C14I14AgN5O3 (space group P2/c)
functional: ML-r2SCAN+rVV10 shifted to the HSE06 gap
birefringence in the long-wavelength limit: 0.29

Zr3Fe (space group Pnma)
functional: ML-r2SCAN+rVV10
Re εr at 633 nm wavelength: 0.7